Machine-learning estimates, not calculations

Fm-3m Al(100) on Fm-3m HfN(100)
functional: ML-r²SCAN+rVV10
work of separation: 1.9 J/m²

film of trigonal PtS₂ (0001) on rhombohedral Sb₂Te₂Se (0001)
functional: ML-r²SCAN+rVV10
work of separation: 0.3 J/m²

film of hexagonal Os (0001) on tetragonal Hf₂Si (001)
functional: ML-r²SCAN+rVV10
work of separation: 5.2 J/m²

film of trigonal Ag₂F (011̄1) on cubic Cu (100)
functional: ML-r²SCAN+rVV10
work of separation: 2.1 J/m²

Pm-3m Ni3Si(110) on I-43d Bi4Si3O12(110)
functional: ML-r²SCAN+rVV10
remark: this method failed a lab check: work of separation
work of separation: 1.5 J/m²

Pm-3n Nb3Pt(100) on Pm-3n Nb3Sn(110)
functional: ML-r²SCAN+rVV10
work of separation: 4.7 J/m²

film of hexagonal MoP (101̄1) on hexagonal Tl (101̄0)
functional: ML-r²SCAN+rVV10
work of separation: 1.8 J/m²

Immm Sr2PdO3(001) on F-43m AlAs(110)
functional: ML-r²SCAN+rVV10
work of separation: 0.9 J/m²

RuAl (110)/Ta-terminated tungsten carbide-structured TaN (101̄2)
functional: ML-r²SCAN+rVV10
remark: this method has passed no lab check, and failed one on pairs that react
work of separation: 4.2 J/m²

film of orthorhombic SrCaSn (100) on orthorhombic AlGaN₂ (010) [wurtzite (10-10)]
functional: ML-r²SCAN+rVV10
work of separation: 1.6 J/m²

I4/mcm TiSb2(110) on I41/amd SrCu2O2(100)
functional: ML-r²SCAN+rVV10
remark: this method failed a lab check: work of separation
work of separation: 1.1 J/m²

film of cubic Ir (100) on cubic CoCr₂O₄ (110)
functional: ML-r²SCAN+rVV10
remark: this method failed a lab check: work of separation
work of separation: 2.1 J/m²